Estimates for ideal, clean interfaces

Fm-3m HoTe(100) on Pm-3n Nb3Ge(110) | ML-r2SCAN+rVV10 | work of separation per unit area: 2.22 J m⁻²
orthorhombic ScGe2(021) grown on monoclinic CuAl(10-1) | ML-r2SCAN+rVV10 | work of separation per unit area: 2.07 J m⁻²
Fm-3m Cu(100) on Im-3m Mo(100) | ML-r2SCAN+rVV10 | work of separation per unit area: 3.75 J m⁻²
α-Al(100) grown on tetragonal MgAs4(101) | ML-r2SCAN+rVV10 (remark: this method failed a lab check: work of separation) | work of separation per unit area: 0.86 J m⁻²
monoclinic TaS3(10-2) grown on cubic ZrN(100) | ML-r2SCAN+rVV10 | work of separation per unit area: 1.28 J m⁻²
Ce(001) on top of ScB2(10−11) (aluminium diboride structure) | ML-r2SCAN+rVV10 (remark: this method has passed no lab check, and failed one on pairs that react) | interface separation energy: 2.49 J m⁻²
rock-salt ThGe(100) grown on rhombohedral Bi3Se4(0001) | ML-r2SCAN+rVV10 | work of separation per unit area: 1.14 J m⁻²
P63/mmc C(0001) on P63/mmc Ta3AlC2(0001) | ML-r2SCAN+rVV10 | work of separation per unit area: 0.87 J m⁻²
R-3m Ti5Al2C3(0001) on Pm-3m YMg(100) | ML-r2SCAN+rVV10 | work of separation per unit area: 2.57 J m⁻²
cubic HfRu(110) grown on matlockite-type NdOCl(001) | ML-r2SCAN+rVV10 (remark: this method failed a lab check: work of separation) | work of separation per unit area: 0.7 J m⁻²
rhombohedral Bi4Se3(0001) grown on monoclinic As2S3(010) | ML-r2SCAN+rVV10 (remark: this method failed a lab check: work of separation) | work of separation per unit area: 0.29 J m⁻²
Cd(0001) on top of Ti-terminated Ti2AlN(0001) (211 MAX structure) | ML-r2SCAN+rVV10 (remark: this method has passed no lab check, and failed one on pairs that react) | interface separation energy: 3.05 J m⁻²
hexagonal SrPd5(0001) grown on L12 VRh3(111) | ML-r2SCAN+rVV10 | work of separation per unit area: 4.17 J m⁻²
cubic Si(111) grown on zircon-type ZrSiO4(100) | ML-r2SCAN+rVV10 | work of separation per unit area: 1.35 J m⁻²
tetragonal CuAlS2(101) grown on orthorhombic GdScO3(001) | ML-r2SCAN+rVV10 | work of separation per unit area: 1.68 J m⁻²
tetragonal MnIr(112) grown on tetragonal Ir3Si(101) | ML-r2SCAN+rVV10 | work of separation per unit area: 4.61 J m⁻²
cubic ScPd3(110) grown on β-ZrMo2O8(001) | ML-r2SCAN+rVV10 (remark: this method failed a lab check: work of separation) | work of separation per unit area: 1.83 J m⁻²
Fm-3m NiSi2(110) on Fm-3m InTe(110) | ML-r2SCAN+rVV10 | work of separation per unit area: 0.94 J m⁻²
orthorhombic YGe(111) grown on tetragonal Nb5Te4(110) | ML-r2SCAN+rVV10 | work of separation per unit area: 1.14 J m⁻²
α-Tl(10-11) grown on A15 Cr3Si(110) | ML-r2SCAN+rVV10 | work of separation per unit area: 2.38 J m⁻²
hexagonal TaB2(0001) grown on cubic Ar(111) | ML-r2SCAN+rVV10 (remark: this method failed a lab check: work of separation) | work of separation per unit area: 0.3 J m⁻²
Pca21 ZrO2(110) on Fm-3m Mg2Ge(110) | ML-r2SCAN+rVV10 | work of separation per unit area: 1.69 J m⁻²
rhombohedral KLaS2(0001) grown on hexagonal CdS(0001)A | ML-r2SCAN+rVV10 | work of separation per unit area: 0.49 J m⁻²
hexagonal BN(0001) grown on orthorhombic CaCl2(010) | ML-r2SCAN+rVV10 | work of separation per unit area: 0.21 J m⁻²